Learned estimates of DFT results for known or invented materials (not calculations).

| crystal | symmetry | method | electron effective mass m* [m0] |
|---|---|---|---|
| C13H20N2O5 | C2/c | ML-r2SCAN+rVV10 | 8.0 |